Crystal; Space group; System; Theory; Change in net spin moment caused by a single vacancy [μB]
TaNb₄C₄; Cm; neutral vacancy on the C sublattice; ML-r2SCAN; 0.000
Hf₂Co₃Zn; P3̄m1; neutral vacancy on the Zn sublattice; ML-r2SCAN; -0.010
PdSeBr2; P-1; neutral Pd vacancy; ML-r2SCAN+rVV10; 0.003
Li₈Ag₂₄Ni₅; P3̄; neutral vacancy on the Li sublattice; ML-r2SCAN; -0.001
Y₂Zn₄HfO₄S₅; P4̄m2; neutral vacancy on the O sublattice; ML-r2SCAN; 0.001
Ag3Te6Se4; P-1; neutral Se vacancy; ML-r2SCAN+rVV10; 0.001
Cu₂InPO₄; I4̄; neutral vacancy on the Cu sublattice; ML-r2SCAN; 0.230
HfTi₉C₂N₁₂; P1̄; neutral vacancy on the N sublattice; ML-r2SCAN; 0.004
YMoSbO₇; P3̄; neutral vacancy on the O sublattice; ML-r2SCAN+rVV10; 0.000
(SbH₃)(H₂S)₃(Sb₄S₄)₄; P1; neutral vacancy on the Sb sublattice; ML-r2SCAN+rVV10; 0.980
Np₅GeTe₄; I4/m; neutral vacancy on the Te sublattice; ML-r2SCAN; 0.638
La6Au5In; Cmmm; neutral La vacancy; ML-r2SCAN; 0.004
GaTi4N3; P63/mmc; neutral N vacancy; ML-r2SCAN; 0.000
BiIn₃Te₆; P1; neutral vacancy on the Te sublattice; ML-r2SCAN; 0.002
Sr3Ga3NbSi2O14; P321; neutral O vacancy; ML-HSE06; 0.003
Zn₉As₂Se₆; Imm2; neutral vacancy on the Zn sublattice; ML-r2SCAN+rVV10; 0.002
BaFe₄O₇; C2/c; neutral vacancy on the O sublattice; ML-r2SCAN; -0.002
Hf₃SnO₈; P1̄; neutral vacancy on the O sublattice; ML-r2SCAN; -0.001
Ba₂Ag₁₂Ca₇; P6̄; neutral vacancy on the Ba sublattice; ML-r2SCAN; 0.002
Na₂AgSc₃Se₆; P3̄1m; neutral vacancy on the Ag sublattice; ML-r2SCAN+rVV10; 0.005
Pd₃Cu₅; Cmmm; neutral vacancy on the Pd sublattice; ML-r2SCAN; 0.002
MgHg₂CdTe₄; I4̄2m; neutral vacancy on the Te sublattice; ML-r2SCAN+rVV10; 0.001
KAg₂TaSe₄; Ama2; neutral vacancy on the Ag sublattice; ML-r2SCAN; -0.007
Y₈Sc₃Nb₃Ni₆Ge₁₉; P4/nmm; neutral vacancy on the Nb sublattice; ML-r2SCAN; 0.005
Pb₃ZrO₅; P2₁; neutral vacancy on the O sublattice; ML-r2SCAN+rVV10; -0.001
Nb6N7; R-3; neutral N vacancy; ML-r2SCAN; 0.000
MgNiAl4; Pmma; neutral Al vacancy; ML-r2SCAN; -0.001
SrLaCu₂; R3m; neutral vacancy on the La sublattice; ML-r2SCAN; 0.004
Ag₂GeTe₂Se; Cmc2₁; neutral vacancy on the Ag sublattice; ML-r2SCAN+rVV10; 0.000
Pt₂VSi; Fm3̄m; neutral vacancy on the Pt sublattice; ML-r2SCAN; 0.007
YGeTe₄; Cmc2₁; neutral vacancy on the Te sublattice; ML-r2SCAN+D4; 0.000
Hf₂As; I4/mmm; neutral vacancy on the Hf sublattice; ML-PBEsol; -0.001